Output of a DFT surrogate for possibly hypothetical materials

Crystal & Symmetry & System & Theory & Barrier height for migration [eV] \\
\hline
Mn$_{2}$CoSn & Imm2 & Mn vacancy (Vac$_{\mathrm{Mn}}$) diffusion, path: the easiest & ML-r2SCAN on a learned potential's paths & 0.79 \\
C49 ZrSi$_{2}$ & - & Si hopping between interstitial positions, path: the easiest & ML-r2SCAN on a learned potential's paths & 0.83 \\
Sr$_{2}$Ga & C2/m & Ga vacancy (Vac$_{\mathrm{Ga}}$) diffusion, path: the easiest & ML-r2SCAN on a learned potential's paths & 1.23 \\
AgAlO$_{2}$ & R-3m & Ag hopping between interstitial positions, ion charge: 1, path: the easiest & ML-HSE06 on a learned potential's paths & 0.16 \\
LaAuBi & R-3m & Bi vacancy (Vac$_{\mathrm{Bi}}$) diffusion, path: the easiest & ML-r2SCAN on a learned potential's paths & 1.27 \\
Na$_{2}$PuF$_{6}$ & Immm & F vacancy (Vac$_{\mathrm{F}}$) diffusion, ion charge: -1, path: the easiest & ML-HSE06 on a learned potential's paths & 0.20 \\
ScHfP$_{2}$ & R-3m & Sc hopping between interstitial positions, path: the easiest & ML-r2SCAN on a learned potential's paths & 1.27 \\
Y$_{5}$MnSi$_{3}$ & Pbcm & Si vacancy (Vac$_{\mathrm{Si}}$) diffusion, path: the easiest & ML-r2SCAN on a learned potential's paths & 1.76 \\
MgCrCl$_{4}$ & C2/c & Mg hopping between interstitial positions, ion charge: 2, path: the easiest & ML-HSE06 on a learned potential's paths & 0.72 \\
Bi$_{2}$Ti$_{2}$O$_{7}$ & P2$_{1}$ & O hopping between interstitial positions, ion charge: 2, path: the easiest & ML-r2SCAN on a learned potential's paths & 0.88 \\
BaRuO$_{3}$ & Pnma & O vacancy (Vac$_{\mathrm{O}}$) diffusion, path: the easiest & ML-r2SCAN on a learned potential's paths & 1.66 \\
Zn$_{4}$SeS$_{3}$ & P-43m & S vacancy (Vac$_{\mathrm{S}}$) diffusion, ion charge: -2, path: the easiest & ML-HSE06 on a learned potential's paths & 1.63 \\